- MgS₁₋ₓSeₓ (x = 0.5625)–InₓAl₁₋ₓAs (x = 0.25) heterointerface, (001) orientation, at the in-plane lattice constant of In₀.₇₅Al₀.₂₅As: ML-HSE06 + spin-orbit coupling (remark: this method failed a lab check) hole barrier from the first layer into the second -1.7 eV
- InₓGa₁₋ₓSb (x = 0.6875)–In₀.₆₈₇₅Al₀.₃₁₂₅As₀.₉₃₇₅Sb₀.₀₆₂₅ heterointerface, (110) orientation, at the in-plane lattice constant of InAs: ML-HSE06 + spin-orbit coupling (remark: this method failed a lab check) hole barrier from the first layer into the second 0.9 eV
- InAs₁₋ₓPₓ (x = 0.25)–AlAs₁₋ₓSbₓ (x = 0.875) heterointerface, (001) orientation, at the in-plane lattice constant of InP: ML-HSE06 + spin-orbit coupling (remark: this method failed a lab check) hole barrier from the first layer into the second -0.4 eV
- In₀.₅₆₂₅Al₀.₀₆₂₅Ga₀.₃₇₅As–In₀.₃₁₂₅Al₀.₆₈₇₅As₀.₂₅Sb₀.₇₅ heterointerface, (001) orientation, at the in-plane lattice constant of InP: ML-HSE06 + spin-orbit coupling (remark: this method failed a lab check) hole barrier from the first layer into the second -0.5 eV
- Hg0.3125Zn0.6875Se/Cd0.9375Mg0.0625S0.9375Se0.0625 on InP(110): ML-HSE06 + spin-orbit coupling (remark: this method failed a lab check) hole barrier from the first layer into the second 0.7 eV
- MgS₁₋ₓSeₓ (x = 0.6875)–magnesium sulfide heterointerface, (001) orientation, at the in-plane lattice constant of InP: ML-HSE06 + spin-orbit coupling (remark: this method failed a lab check) hole barrier from the first layer into the second 0.5 eV
- AlSb/In0.625Al0.375As0.4375Sb0.5625 on InAs(001): ML-HSE06 + spin-orbit coupling (remark: this method failed a lab check) hole barrier from the first layer into the second -0.1 eV
- AlₓGa₁₋ₓAs (x = 0.25)–Al₀.₁₈₇₅Ga₀.₈₁₂₅As₀.₁₂₅P₀.₈₇₅ heterointerface, (110) orientation, at the in-plane lattice constant of GaAs: ML-HSE06 + spin-orbit coupling (remark: this method failed a lab check) hole barrier from the first layer into the second 0.2 eV
- InₓGa₁₋ₓSb (x = 0.4375)–MgSe₁₋ₓTeₓ (x = 0.25) heterointerface, (001) orientation, at the in-plane lattice constant of In₀.₁₂₅Al₀.₈₇₅Sb: ML-HSE06 + spin-orbit coupling (remark: this method failed a lab check) hole barrier from the first layer into the second 1.9 eV
- InₓAl₁₋ₓAs (x = 0.5625)–InₓAl₁₋ₓAs (x = 0.3125) heterointerface, (001) orientation, at the in-plane lattice constant of InP: ML-HSE06 + spin-orbit coupling (remark: this method failed a lab check) hole barrier from the first layer into the second 0.1 eV
- MgSe₁₋ₓTeₓ (x = 0.25)–InP₁₋ₓSbₓ (x = 0.5) heterointerface, (001) orientation, at the in-plane lattice constant of AlSb: ML-HSE06 + spin-orbit coupling (remark: this method failed a lab check) hole barrier from the first layer into the second -1.5 eV
- InₓAl₁₋ₓAs (x = 0.875)–In₀.₃₁₂₅Al₀.₆₈₇₅As₀.₅₆₂₅Sb₀.₄₃₇₅ heterointerface, (001) orientation, at the in-plane lattice constant of InAs₀.₈₁₂₅Sb₀.₁₈₇₅: ML-HSE06 + spin-orbit coupling (remark: this method failed a lab check) hole barrier from the first layer into the second -0.1 eV